Surrogate-model predictions for real and hypothetical materials (not simulated directly).

Crystal	Space group	Case	Functional	Remark	Result
a-SiO₂/a-HfO₂ heterostructure with a ternary oxide interlayer of 75 cation% W and 25 cation% Sc	-	-	ML-r2SCAN meta-GGA	a learned potential made the glass; this method failed a lab check; the HfO2 is largely crystalline	threshold shift -0.156 V
TiCu2Al on Si(001)	-	-	ML-r2SCAN with HSE06 band edges	this method failed a lab check	electron barrier 0.28 eV
Ac₂Mg₁₁Al₉Pt₁₂	No. 162	-	ML-r2SCAN meta-GGA	-	bulk modulus 103 GPa
BaB₂Te₄	No. 66	yttrium incorporated on the barium sublattice (Y_Ba)	an ML model of the study of a defect (r2SCAN, against HSE06's band edges)	further charges may be stable	defect's formation energy in mid-gap, under the growth that favours it 1.64 eV
Zn(101̄0)/1L SnS₂ contact	-	-	ML-r2SCAN+rVV10 with HSE06 band edges	this method failed a lab check	electron barrier 0.18 eV
monolayer Sb2Te3 on Ag(111)	-	-	ML-r2SCAN+rVV10	-	unrelaxed work of separation 0.83 J/m²
PrNiSn6Bi3	Ama2	-	ML-r2SCAN+rVV10	-	plasma frequency 3.63 eV
amorphous Mg46Si32Sr22 oxide	-	-	ML-r2SCAN meta-GGA	a learned potential made the glass	predicted gap with tail states 4.08 eV